Estimated by a model fitted to DFT

We ran ML-predicted r2SCAN+rVV10 on P4/mmm NbRu(101) on P-3m1 La2O3(01-11) (remark: this method failed a lab check: work of separation) and found that its work of separation is 1.9 J/m².